ML-HSE06 + spin-orbit coupling gives the GaAsSb (Sb fraction 0.5)/Cd0.375Mg0.625S0.3125Se0.6875 heterojunction, strained to InP (001) (remark: this method failed a lab check) a VBO (GaAs0.5Sb0.5 − Cd0.375Mg0.625S0.3125Se0.6875) of 1.92 eV.
ML-HSE06 + spin-orbit coupling gives the Hg0.0625Zn0.9375Se0.75Te0.25/AlGaP (Al fraction 0.6875) heterojunction, strained to AlP (001) (remark: this method failed a lab check) a VBO (Hg0.0625Zn0.9375Se0.75Te0.25 − Al0.6875Ga0.3125P) of 0.66 eV.